Estimates from a network trained on simulations for possibly hypothetical materials:

Calculations on a Mn atom occupying a Ni lattice site in Ni$_{2}$BiP$_{3}$O$_{11}$ (space group P$\bar{1}$, #2) with ML-r2SCAN with HSE06 band edges (remark: further charges may be stable) yield a trap level E$_{t}$ − E$_{v}$ (+/0) of 1.92 eV.

Calculations on LiZn$_{8}$Be$_{6}$AlS$_{16}$ (space group P1, #1) with ML-r2SCAN and r2SCAN+rVV10 yield an ε(0) of 8.0.